Rough figures, taken from calculations and perturbed at random.

For the Pt-Ge pair (Pt_{Si}–Ge_{Si}) in Si-I, the approximate HSE06 hybrid DFT binding energy (positive if they attract) (between neutral defects) is 0.12 eV.
For the H-Mg pair (H_{i}–Mg_{Cu}) in Cu2O (Pn-3m, #224) (remark: the host may rearrange around Mg_Cu–H_i(0)), the binding energy (positive if they attract) (between neutral defects) at the approximate HSE06 hybrid DFT level of theory is 2.21 eV.
At the approximate HSE06 hybrid DFT level, the binding energy (positive if they attract) (between neutral defects) for the vacancy-C pair (Vac_{N}–C_{Ga}) in wurtzite GaN (remark: C_Ga–v_N can rearrange into a lower defect) is 1.86 eV.
For the Y-Si pair (Y_{Hf}–Si_{Hf}) in baddeleyite-type HfO2, approximate HSE06 hybrid DFT gives the binding energy (positive if they attract) (between neutral defects) as about 0.9 eV.
Property: binding energy (positive if they attract) (between neutral defects); system: the O-vacancy pair (O_{i}–Vac_{Ge}) in zinc blende SiGe (chemically ordered alloy) (remark: v_Ge–O_i can rearrange into a lower defect; v_Ge(0) can rearrange into a lower defect); approximate HSE06 hybrid DFT value: 3.1 eV.
This section concerns the Sn-C pair (Sn_{Ga}–C_{N}) in wurtzite GaN, whose binding energy (positive if they attract) (between neutral defects) in approximate HSE06 hybrid DFT is 3.0 eV.
Property: binding energy (positive if they attract) (between neutral defects); system: the N-Al pair (N_{Si}–Al_{Si}) in diamond cubic Si; approximate HSE06 hybrid DFT value: 1.90 eV.
The approximate HSE06 hybrid DFT result for the binding energy (positive if they attract) (between neutral defects) of Al on B's site next to Mg on B's site in h-BN (P63/mmc) (remark: Al_B–Mg_B(0) has rearranged away from the named sites) is 1.0 eV.
Question: For the Cu-Zn pair (Cu_{i}–Zn_{Al}) in corundum (Al2O3) (remark: Zn_Al–Cu_i can rearrange into a lower defect), what is the binding energy (positive if they attract) (between neutral defects) in approximate HSE06 hybrid DFT? Answer: about 7.7 eV.
Approximate HSE06 hybrid DFT binding energy (positive if they attract) (between neutral defects) for the Zr-Sn pair (Zr_{Si}–Sn_{Si}) in α-quartz SiO2 (P3221, #154): about 0.06 eV.
The binding energy (positive if they attract) (between neutral defects) for S on C's site next to interstitial F in 4H-SiC (P63mc), according to approximate HSE06 hybrid DFT, is about 4.0 eV.
The short answer is that the approximate HSE06 hybrid DFT binding energy (positive if they attract) (between neutral defects) for Ge on Zr's site next to Ti on Zr's site in monoclinic ZrO2 (P21/c) is 0.93 eV.
For a system consisting of the Sn-C pair (Sn_{In}–C_{As}) in CuAu-type GaInAs2 (chemically ordered alloy), the approximate HSE06 hybrid DFT binding energy (positive if they attract) (between neutral defects) is about 1.0 eV.
Within the approximate HSE06 hybrid DFT approximation, the binding energy (positive if they attract) (between neutral defects) for the vacancy-Nb pair (Vac_{O}–Nb_{Hf}) in monoclinic HfO2 takes the value about 0.7 eV.
We consider the vacancy-Si pair (Vac_{P}–Si_{Ga}) in zinc blende GaP (remark: Si_Ga–v_P can rearrange into a lower defect; v_P can rearrange into a lower defect), for which the approximate HSE06 hybrid DFT binding energy (positive if they attract) (between neutral defects) is 2.41 eV.
